# Machine-learning estimates

When the (101) face of LiBiS<sub>2</sub> (I4<sub>1</sub>/amd) is calculated with ML-r2SCAN+rVV10, the valence band maximum below the vacuum level is 5.1 eV.

When the (11-1) face of Fe<sub>3</sub>TcO<sub>8</sub> (C2) is calculated with ML-DFT-r2SCAN, the valence band maximum below the vacuum level is 6.7 eV.

We ran ML-DFT-r2SCAN on the (100) face of In<sub>2</sub>Ce<sub>4</sub>O<sub>13</sub> (P-1) and found that its valence band maximum below the vacuum level is 6.3 eV.

We ran ML-DFT-r2SCAN on the (110) face of Sn<sub>2</sub>Si<sub>2</sub>S<sub>6</sub> (P2<sub>1</sub>/c) and found that its valence band maximum below the vacuum level is 5.8 eV.

When the (21-30) face of ZnNiOS (P6<sub>3</sub>mc) is calculated with ML-DFT-r2SCAN, the valence band maximum below the vacuum level is 5.6 eV.

When the (31-1) face of LiZnGaSi<sub>3</sub>S<sub>3</sub> (C2/m) is calculated with ML-r2SCAN+rVV10, the valence band maximum below the vacuum level is 4.8 eV.

When the (211) face of Mg<sub>4</sub>Si<sub>4</sub>SbAs<sub>7</sub> (I-42d) is calculated with ML-DFT-r2SCAN, the valence band maximum below the vacuum level is 5.1 eV.

We ran ML-DFT-r2SCAN on the (11-1) face of lanthanum niobate (P2<sub>1</sub>/c) and found that its valence band maximum below the vacuum level is 6.9 eV.

We ran ML-DFT-r2SCAN on the (010) surface of BaSb3O4SeI (Pmn21) and found that its valence band maximum below the vacuum level is 5.8 eV.

When the (010) face of MgW<sub>3</sub>S<sub>4</sub> (P-1) is calculated with ML-r2SCAN+rVV10, the valence band maximum below the vacuum level is 4.6 eV.

We ran ML-r2SCAN+U+rVV10 on the (001) face of GeWO<sub>5</sub> (P4/n) and found that its valence band maximum below the vacuum level is 9.2 eV.

We ran ML-DFT-r2SCAN on the (10-2) face of Na<sub>2</sub>Cd<sub>2</sub>S<sub>3</sub> (P2<sub>1</sub>/c) and found that its valence band maximum below the vacuum level is 4.9 eV.

When the (101) facet of Fr2AgInCl6 (francium silver indium chloride) (No. 139) is calculated with ML-DFT-r2SCAN, the valence band maximum below the vacuum level is 6.0 eV.

When the (011) face of scandium(III) telluride (Immm) is calculated with ML-r2SCAN+rVV10, the valence band maximum below the vacuum level is 5.4 eV.

When the (201) face of stannous bromide (P4<sub>2</sub>/mnm) is calculated with ML-DFT-r2SCAN, the valence band maximum below the vacuum level is 5.9 eV.

We ran ML-DFT-r2SCAN on the (110) face of Rb<sub>2</sub>Ge<sub>3</sub>Pd<sub>6</sub>O<sub>15</sub> (Imm2) and found that its valence band maximum below the vacuum level is 4.7 eV.

When the (130) face of potassium digermanate (Cmc2<sub>1</sub>) is calculated with ML-DFT-r2SCAN, the valence band maximum below the vacuum level is 4.6 eV.

We ran ML-r2SCAN+rVV10 on the (201) face of Tl<sub>4</sub>Te<sub>3</sub>S<sub>3</sub> (P2<sub>1</sub>/m) and found that its valence band maximum below the vacuum level is 4.6 eV.

We ran ML-DFT-r2SCAN on the (100) face of MgNiNb<sub>4</sub>O<sub>12</sub> (Cmmm) and found that its valence band maximum below the vacuum level is 7.3 eV.

We ran ML-DFT-r2SCAN on the (101) face of PtSc<sub>7</sub>W<sub>12</sub>O<sub>48</sub> (P1) and found that its valence band maximum below the vacuum level is 7.1 eV.

We ran ML-DFT-r2SCAN on the (110) face of wurtzite-derived Zn<sub>3</sub>WN<sub>4</sub> and found that its valence band maximum below the vacuum level is 5.7 eV.

We ran ML-r2SCAN+U on the (110) face of gallium metaphosphate (Cc) and found that its valence band maximum below the vacuum level is 8.1 eV.

When the (101) face of Na<sub>3</sub>InSe<sub>2</sub>Cl<sub>2</sub> (P-4m2) is calculated with ML-r2SCAN+rVV10, the valence band maximum below the vacuum level is 5.2 eV.

When the (010) face of GeH<sub>4</sub>C<sub>2</sub>N<sub>5</sub>O<sub>5</sub> (Pna2<sub>1</sub>) is calculated with ML-r2SCAN+rVV10, the valence band maximum below the vacuum level is 7.2 eV.